Output of a DFT surrogate for materials that may not exist.

According to ML-hybrid DFT (HSE06), K2HPO3 (space group Pnma) has an estimated E_g^dir of 7.07 eV.

According to ML-DFT (r2SCAN), Ru2CoSi (space group P4/mmm) has an energy of the lowest plasmon mode of 22.5 eV.